{"compound": "Sr₇Ca₁₀AlBi₁₄As₃Rh₇", "space_group": "#12", "method": "ML-r²SCAN+rVV10 and r²SCAN", "single-crystal elastic constant C12 [GPa]": 35}
{"compound": "BaSrPt₂As₄", "space_group": "#38", "method": "ML-r2SCAN meta-GGA", "smallest principal plasma frequency [eV]": 2.16}
{"compound": "MnSiS₃", "space_group": "#9", "system": "at 300 K", "method": "ML-r²SCAN+rVV10", "lattice thermal conductivity along the c axis [W/m-K]": 3.7}
{"compound": "Rb₂Y₃BO₄N₂", "space_group": "#166", "method": "ML-r²SCAN0", "magnetization M [μ_B/atom]": 0.000}